{"compound": "Ba₄Li₂SiP₂ (001)", "space_group": "I4/mmm", "method": "ML-r2SCAN", "γ_surf [J/m^2]": 0.40}
{"compound": "Sr2CoZrO6", "space_group": "Fm-3m", "system": "(211) surface", "method": "ML-RPBE", "ΔE_H (RPBE) [eV]": -1.84}
{"compound": "Pd₅Bi₆Cu₁₀In₃", "space_group": "P4₂mc", "method": "ML-r2SCAN", "modulus of elasticity in shear [GPa]": 25.9}
{"compound": "Y(0001) bonded to rock salt-structured KBr(001)", "method": "ML-r2SCAN+rVV10 with HSE06 band edges", "electron injection barrier [eV]": 0.86}
{"compound": "C₆O₂F₄", "space_group": "P2₁/c", "system": "Al_C center", "method": "an ML model of the study of a defect (r2SCAN+rVV10, against HSE06's band edges)", "remark": "further charges may be stable", "mid-gap defect formation energy in the most favourable chemical-potential limit [eV]": 5.13}
{"compound": "Ag₆PtPd₂ (311̄)", "space_group": "C2/m", "method": "ML-r2SCAN", "energy of carbon adsorption with the regularized-restored SCAN (r²SCAN) functional [eV]": 2.98}
{"compound": "Co₈Nb (110)", "space_group": "I4/mmm", "method": "ML-r2SCAN", "work function Φ [eV]": 4.72}
{"compound": "SrZrN2", "space_group": "I41/amd", "method": "ML-r2SCAN", "average lattice thermal conductivity κ_L at 300 K without isotope scattering (Boltzmann transport equation, r2SCAN) [W/(m·K)]": 4.0}
{"compound": "Ra₂CaB₂O₆", "space_group": "C2/m", "method": "ML-r2SCAN", "remark": "without LO-TO splitting", "ω_max(Γ) [1/cm]": 1210}
{"compound": "TaNi₂Si", "space_group": "P6₃mc", "system": "neutral V_Ni center, Ni-rich", "method": "ML-r2SCAN", "E_form [eV]": 1.34}
{"compound": "AlPt₃La₂", "space_group": "R3̄m", "method": "ML-r2SCAN", "bulk modulus [GPa]": 127}
{"compound": "Sc₅Al₄Si₅Ni₃Pd₂", "space_group": "Cmmm", "method": "ML-r2SCAN", "Drude plasma frequency [eV]": 2.91}